Estimated by a model fitted to DFT

ferroelectric orthorhombic hafnium(IV) oxide, complex formed by Ta on the Hf site and Nb on the Hf site by ML-HSE06 hybrid DFT (remark: shallow levels aren't counted) -> acceptor ionization energy (0/−) 4.77 eV
wurtzite gallium mononitride in P63mc, complex formed by P on the N site and Br on the N site by estimated HSE06 hybrid DFT (remark: shallow levels aren't counted) -> trap level Et − Ev (2+/0) 2.87 eV
zincite (zinc monoxide), complex formed by P on the Zn site and Li on the Zn site by estimated HSE06 hybrid DFT (remark: shallow levels aren't counted) -> trap level Et − Ev (2+/0) 2.19 eV
diamond (carbon), Ge–vacancy pair by ML-predicted HSE06 hybrid DFT (remark: shallow levels aren't counted) -> trap level Et − Ev (−/2−) 3.04 eV